Estimates, from a fitted model

Columns: ML-estimated thermal expansion coefficient α [10⁻⁶/K]; ML-estimated bulk modulus K [GPa]; ML-estimated formation enthalpy per atom [eV atom⁻¹]; ML-estimated Young's modulus [GPa]
Ta4N3 (I4/mmm, tetragonal): 6.4 310 -1.05 430
Mo0.5V0.5: 7.4 220 -0.12 200
Y3AlO6: 9.4 160 -3.84 190
Cmcm TlCaZr0.92Hf0.08F7: 18.2 39 -3.63 52
SbGe2HO6: 11.8 44 -1.62 67
Nd2Sc6Cr2Ge6O27: 5.7 160 -2.93 180
SrLa2MnS5: 15.5 61 -2.13 79
Ni0.7Zn0.3O: 11.4 190 -1.41 200
Rb3Zn2Cl7: 31.5 17 -1.92 21
CuAgSe0.05S0.95: 11.1 64 -0.19 44
Sc0.72Ho0.28Al3: 15.4 90 -0.46 160
Na6ZnGe2: 36.1 23 -0.21 29
Ti0.89Nb0.11: 9.8 100 -0.02 100
KNb6SbO18: 6.1 140 -2.67 140
Hf0.98Ta0.02C0.94: 7.2 250 -1.10 450
Zn0.81Cu1.19: 19.8 120 -0.10 110
CaMg(GeO3)2: 9.0 110 -2.60 150
Ge2Al2PbO8: 3.3 73 -2.42 90
Er4Mn: 12.4 54 -0.05 73
Li5Ge4: 24.3 41 -0.29 60
YCl3O9: 32.6 30 -0.73 36
Rh5Sb3: 11.5 170 -0.47 160
Hf1.7Ti0.3Hg: 10.4 110 -0.20 140
KGaSi2O6: 9.6 75 -2.84 120